Machine-learning estimates for materials that may not exist (not first-principles results):

[ML-r2SCAN with HSE06's shift] amorphous aluminum hafnium silicon oxide (Hf/(Al+Hf+Si) = 0.28, Si/(Al+Hf+Si) = 0.15) (remark: a learned potential made the glass; this method failed a lab check): estimated Tauc gap = 5.98 eV
[ML-r2SCAN with HSE06's shift] amorphous aluminum silicon lanthanum hafnium oxide (Si/(Al+Si+La+Hf) = 0.23, La/(Al+Si+La+Hf) = 0.17, Hf/(Al+Si+La+Hf) = 0.15) (remark: a learned potential made the glass; this method failed a lab check): estimated Tauc gap = 6.22 eV
[ML-r2SCAN with HSE06's shift] a-AlPON (28.3 at.% Al, 11 at.% P, 42.5 at.% O and 18.2 at.% N) (remark: a learned potential made the glass; this method failed a lab check): estimated Tauc gap = 5.30 eV
[ML-r2SCAN with HSE06's shift] amorphous Si65Se24Bi11 (remark: a learned potential made the glass; this method failed a lab check): estimated Tauc gap = 1.16 eV
[ML-r2SCAN with HSE06's shift] amorphous Sb52B39Zr9 oxide (remark: a learned potential made the glass; this method failed a lab check): estimated Tauc gap = 3.86 eV
[ML-r2SCAN with HSE06's shift] amorphous Nb76Al20Ti4 oxide (remark: a learned potential made the glass; this method failed a lab check): estimated Tauc gap = 4.23 eV
[ML-r2SCAN with HSE06's shift] amorphous zirconium germanium strontium oxide (Ge/(Zr+Ge+Sr) = 0.22, Sr/(Zr+Ge+Sr) = 0.18) (remark: a learned potential made the glass; this method failed a lab check): estimated Tauc gap = 5.26 eV
[ML-r2SCAN with HSE06's shift] a-S-Te-Sb (32 at.% Te and 14 at.% Sb, balance S) (remark: a learned potential made the glass; this method failed a lab check): estimated Tauc gap = 0.89 eV
[ML-r2SCAN with HSE06's shift] amorphous aluminum silicon barium oxide (Al0.8Si0.16Ba0.04O1.56) (remark: a learned potential made the glass; this method failed a lab check): estimated Tauc gap = 5.85 eV
[ML-r2SCAN with HSE06's shift] amorphous zirconium niobium lanthanum yttrium oxide (Nb/(Zr+Nb+La+Y) = 0.26, La/(Zr+Nb+La+Y) = 0.18, Y/(Zr+Nb+La+Y) = 0.12) (remark: a learned potential made the glass; this method failed a lab check): estimated Tauc gap = 4.57 eV
[ML-r2SCAN with HSE06's shift] a-ITO (Sn:In = 61:39) (remark: a learned potential made the glass; this method failed a lab check): estimated Tauc gap = 2.10 eV
[ML-r2SCAN with HSE06's shift] amorphous Nb-doped Ta2O5 (9 cation % Nb) (remark: a learned potential made the glass; this method failed a lab check): estimated Tauc gap = 4.54 eV
[ML-r2SCAN with HSE06's shift] a-Ge-Te-Se-Sn (33 at.% Te, 19 at.% Se and 8 at.% Sn, balance Ge) (remark: a learned potential made the glass; this method failed a lab check): estimated Tauc gap = 0.46 eV
[ML-r2SCAN with HSE06's shift] amorphous Si53Al31B8P8 oxide (remark: a learned potential made the glass; this method failed a lab check): estimated Tauc gap = 6.90 eV
[ML-r2SCAN with HSE06's shift] amorphous Sn54Ti29Ta12Bi5 oxide (remark: a learned potential made the glass; this method failed a lab check): estimated Tauc gap = 3.69 eV
[ML-r2SCAN with HSE06's shift] amorphous Si61B25Al14 oxynitride with 19% N (remark: a learned potential made the glass; this method failed a lab check): estimated Tauc gap = 5.92 eV
[ML-r2SCAN with HSE06's shift] a-ZrHfON (30.5 at.% Zr, 4.6 at.% Hf, 54.5 at.% O and 10.4 at.% N) (remark: a learned potential made the glass; this method failed a lab check): estimated Tauc gap = 3.77 eV
[ML-r2SCAN with HSE06's shift] a-Ga-Te-Se (31 at.% Te and 29 at.% Se, balance Ga) (remark: a learned potential made the glass; this method failed a lab check): estimated Tauc gap = 1.24 eV
[ML-r2SCAN with HSE06's shift] a-B-La-O (cation ratio B:La = 63:37) (remark: a learned potential made the glass; this method failed a lab check): estimated Tauc gap = 6.42 eV
[ML-r2SCAN with HSE06's shift] amorphous silicon boron sodium oxide (B/(Si+B+Na) = 0.25, Na/(Si+B+Na) = 0.07) (remark: a learned potential made the glass; this method failed a lab check): estimated Tauc gap = 7.75 eV
[ML-r2SCAN with HSE06's shift] amorphous tantalum hafnium strontium oxide (Hf/(Ta+Hf+Sr) = 0.35, Sr/(Ta+Hf+Sr) = 0.18) (remark: a learned potential made the glass; this method failed a lab check): estimated Tauc gap = 4.96 eV
[ML-r2SCAN with HSE06's shift] amorphous Ta-doped Nb2O5 (17 cation % Ta) (remark: a learned potential made the glass; this method failed a lab check): estimated Tauc gap = 4.17 eV
[ML-r2SCAN with HSE06's shift] amorphous niobium tantalum zirconium oxide (Ta/(Nb+Ta+Zr) = 0.16, Zr/(Nb+Ta+Zr) = 0.16) (remark: a learned potential made the glass; this method failed a lab check): estimated Tauc gap = 4.23 eV
[ML-r2SCAN with HSE06's shift] a-CaWON (29.3 at.% Ca, 13.8 at.% W, 29 at.% O and 27.9 at.% N) (remark: a learned potential made the glass; this method failed a lab check): estimated Tauc gap = 3.72 eV